Rough figures, taken from calculations and perturbed at random

monoclinic HfO2, S_O-Sc_Hf pair / approximate HSE06 (remark: S_O–Sc_Hf(+5) may not be converged; the host may rearrange around S_O(+6); S_O(+6) may not be converged; a level of S_O–Sc_Hf may be missing) / binding energy of the pair in charge state +5 1.37 eV
diamond (C), As substituting for C and a vacancy left by a missing C atom on neighbouring sites / approximate HSE06 / binding energy in the neutral charge state 10.17 eV
wurtzite GaN, P on the N sublattice and one Fe atom in place of a host Ga atom side by side / approximate HSE06 / stabilization energy of the pair in Fe_Ga(0) + P_N(+1) → Fe_Ga–P_N(+1) 1.03 eV
alpha-quartz SiO2 (P3221), B-on-Si substitution and the Zr-on-Si substitution on neighbouring sites / approximate HSE06 (remark: the host may rearrange around B_Si–Zr_Si(+1)) / binding energy (positive if they attract) (B_Si(+1) + Zr_Si(0) → B_Si–Zr_Si(+1)) 0.5 eV
wurtzite AlN, N vacancy with a single Zr atom replacing Al as its nearest neighbour / approximate HSE06 / binding energy for Zr_Al(-1) + v_N(-1) → Zr_Al–v_N(-2) 3.55 eV
4H-SiC, vanadium substitutional on Si paired with F at an interstitial site / approximate DFT-HSE06 / binding energy (positive if they attract) (vanadium_Si(-1) + F_i(-1) → vanadium_Si–F_i(-2)) 0.31 eV
monoclinic ZrO2, F on O's site next to Hf on Zr's site / approximate HSE06 / binding energy (positive if they attract) (F_O(0) + Hf_Zr(0) → F_O–Hf_Zr(0)) 0.37 eV
β-Si3N4, one P atom in place of a host Si atom adjacent to P at a site normally held by Si / approximate HSE06 (remark: P_Si–P_Si(-6) may not be converged; some electrons of P_Si–P_Si(-6) may be the host's own; some electrons of P_Si(-3) may be the host's own) / binding energy (Fermi level at the conduction band's bottom) -1.68 eV
zinc-blende ZnSe (F-43m), complex of Al in place of one Zn atom and a Li_Zn substitution / approximate HSE06 / binding energy in the neutral charge state 3.07 eV
bixbyite Sc2O3, Si in place of one Sc atom beside N substituting for O / approximate HSE06 / energy lowering upon pairing, N_O(+3) + Si_Sc(+1) → N_O–Si_Sc(+4) 1.18 eV
Hf0.5Zr0.5O2 in hafnia's polar orthorhombic form, with Hf and Zr in alternate (001) planes, complex of Ga in place of one Hf atom and Mg at a Hf site / approximate HSE06 / binding energy of the pair in charge state -3 -0.2 eV
θ-Al2O3, F on O's site next to F on O's site / approximate HSE06 / Fermi-level-dependent binding energy at the conduction band's bottom 0.82 eV